Machine-learning estimates, not calculations

## CuAu-I ordered InGaAs2 (space group P-4m2), interstitial As next to interstitial Cu, an ordered alloy
ML-hybrid DFT (HSE06) results
binding energy E_b (p-type limit, E_F = E_v, energy cost of separating the pair): -0.11 eV

## 2H-WS2 (space group P63/mmc), vacancy of S next to interstitial F
ML-predicted hybrid DFT (HSE06) results
binding energy E_b (E_F = E_v + E_g/2, energy cost of separating the pair): 0.78 eV

## α-quartz silicon dioxide, Ga_O-Hf_Si associate
estimated hybrid DFT (HSE06) results
remark: shallow levels aren't counted
(+4/+3) thermodynamic transition level above the valence band edge: 0.73 eV

## hafnium orthosilicate (space group I41/amd), Cu_Si-N_O associate
ML-estimated hybrid DFT (HSE06) results
remark: shallow levels aren't counted
(+4/+2) thermodynamic transition level above the valence band edge: 1.21 eV

## hexagonal boron nitride, Mo_B-V_N associate
ML-estimated hybrid DFT (HSE06) results
binding energy E_b ((Mo_B–V_N)•• from Mo_B• + V_N•, energy cost of separating the pair): 1.96 eV

## zinc blende gallium(III) arsenide (space group F-43m), Ga_As-Na_Ga associate
ML-hybrid DFT (HSE06) results
binding energy E_b ((Ga_As–Na_Ga)′ from Ga_As× + Na_Ga′, energy cost of separating the pair): 1.09 eV

## MgO (space group Fm-3m), Na migration by the interstitial mechanism, rock-salt, charge +1
ML-predicted hybrid DFT (HSE06) results
migration barrier: 1.04 eV

## wurtzite aluminum nitride, La_Al-V_Al associate
ML-hybrid DFT (HSE06) results
binding energy E_b ((La_Al–V_Al)× from La_Al× + V_Al×, energy cost of separating the pair): 1.04 eV